Approximate values: calculated results with some random noise added.

For the metastable transition level below conduction band (+1/0) for a carbon dopant on an oxygen site neighboring a tin dopant on a silicon site in α-quartz silicon dioxide, the approximate HSE value is about 5.31 eV.
Note that the approximate HSE metastable transition level below conduction band (-1/-2) for an aluminum dopant on a hafnium site neighboring a barium dopant on a hafnium site in baddeleyite-type hafnium dioxide (remark: the host may rearrange around Al_Hf–Ba_Hf(-1)) is about 3.56 eV.
Density functional theory with approximate HSE puts the metastable transition level below conduction band (+1/0) for an aluminum dopant on a zinc site neighboring a hydrogen interstitial in zinc blende ZnSe (F-43m, cubic) at 2.1 eV.
Estimated metastable transition level below conduction band (0/-1) for La on Sr's site next to a vacancy of Sr in tetragonal SrTiO3 (I4/mcm) (remark: sensitive to the host's soft mode; the perfect host can distort, which the reference lacks) (approximate HSE): 3.1 eV.
The metastable transition level below conduction band (+2/+1) for a sulfur dopant on an oxygen site neighboring a tantalum dopant on a hafnium site in monoclinic hafnium dioxide (remark: a level of S_O–Ta_Hf may be missing), according to approximate HSE, is about 4.48 eV.
Question: For a missing lanthanum atom neighboring a hydrogen interstitial in hexagonal lanthanum(III) oxide (P-3m1, trigonal), what is the metastable transition level below conduction band (-1/-2) in approximate HSE? Answer: about 4.92 eV.
For a carbon dopant on an oxygen site neighboring an indium dopant on a hafnium site in monoclinic hafnium dioxide (P2_1/c, monoclinic), the metastable transition level below conduction band (+4/+3) at the approximate HSE level of theory is about 3.7 eV.
